Q: What does ML-r2SCAN give for glassy Mg0.53Al0.37Ti0.1O0.74N0.36 (remark: a learned potential made the glass)?
A: The predicted bandgap energy with band tails included is 2.55 eV.

Q: What does ML-r²SCAN+D3 give for amorphous Ge38Ga6Sb9Se47 (remark: a learned potential made the glass)?
A: The predicted gap without tail states is 1.39 eV.

Q: What does ML-r²SCAN+D3 give for glassy Si12As44Sb20Te24 (at.%) (remark: a learned potential made the glass)?
A: The predicted gap without tail states is 1.13 eV.

Task: estimate the ML-HSE06 result for amorphous Al46Si41Ti13 oxide (remark: a learned potential made the glass).
Answer: predicted bandgap energy with band tails included 4.48 eV

Q: What does ML-r2SCAN give for glassy SiO2–TiO2 (68 mol% SiO2, 32 mol% TiO2) (remark: a learned potential made the glass)?
A: The predicted bandgap energy with band tails included is 3.48 eV.

Task: estimate the ML-r2SCAN result for glassy SiO2–Ta2O5 (70.1 mol% SiO2, 29.9 mol% Ta2O5) (remark: a learned potential made the glass).
Answer: predicted bandgap energy with band tails included 4.02 eV

Task: estimate the ML-r²SCAN+D3 result for glassy Ga7Ge9Te84 (at.%) (remark: a learned potential made the glass).
Answer: predicted gap without tail states 0.90 eV

Task: estimate the ML-HSE06 result for amorphous Si60Al24Sc16 oxide (remark: a learned potential made the glass).
Answer: predicted bandgap energy with band tails included 5.67 eV

Task: estimate the ML-HSE06 result for glassy Ge14As39Se47 (at.%) (remark: a learned potential made the glass).
Answer: predicted gap without tail states 2.05 eV

Q: What does ML-HSE06 give for glassy Al2O3–Y2O3 (94 mol% Al2O3, 6 mol% Y2O3) (remark: a learned potential made the glass)?
A: The predicted bandgap energy with band tails included is 5.23 eV.

Task: estimate the ML-HSE06 result for glassy TiO2–Ga2O3 (71 mol% TiO2, 29 mol% Ga2O3) (remark: a learned potential made the glass).
Answer: predicted bandgap energy with band tails included 4.10 eV

Task: estimate the ML-HSE06 result for glassy Ge0.56La0.24Al0.2O0.97N0.54 (remark: a learned potential made the glass).
Answer: predicted bandgap energy with band tails included 3.83 eV